Estimated by a model fitted to DFT

Calculations on PdGe(011) on NbB(111) with ML-r2SCAN+rVV10 yield a work of separation of 2.99 J m⁻².

Calculations on PtSe2(0001) on TaSb2(10-1) with ML-r2SCAN+rVV10 yield a work of separation of 0.39 J m⁻².

Calculations on Na3AgO2(110) on LaOF(001) with ML-r2SCAN+rVV10 yield a work of separation of 1.17 J m⁻².

With ML-r2SCAN+rVV10, we obtain for P63/mmc Nb2AlC(0001) on Im-3m V(111) a work of separation of 4.49 J m⁻².

With ML-r2SCAN+rVV10, we obtain for LiPb(10-11) on OsSb2(101) (remark: this method failed a lab check: work of separation) a work of separation of 1.56 J m⁻².

Calculations on RbLaSe2(0001) on SrCaGe(100) with ML-r2SCAN+rVV10 yield a work of separation of 0.53 J m⁻².

Calculations on P63/mmc TiSe(10-10) on P63/mmc V2AlC(0001) with ML-r2SCAN+rVV10 yield a work of separation of 3 J m⁻².

With ML-r2SCAN+rVV10, we obtain for P63/mmc Zr(0001) on R-3 ZnGeO3(0001) (remark: this method failed a lab check: work of separation) a work of separation of 2.12 J m⁻².

With ML-r2SCAN+rVV10, we obtain for PdAs2(110) on Pt2B(10-10) a work of separation of 1.95 J m⁻².

With ML-r2SCAN+rVV10, we obtain for I4/mcm W5Si3(110) on Pbcn W2C(010) a work of separation of 4.99 J m⁻².

Calculations on Cmcm VB(111) on R3m GeTe(11-20) with ML-r2SCAN+rVV10 (remark: this method failed a lab check: work of separation) yield a work of separation of 1.92 J m⁻².

With ML-r2SCAN+rVV10, we obtain for HfSi(210) on Ca2PI(0001) (remark: this method failed a lab check: work of separation) a work of separation of 0.27 J m⁻².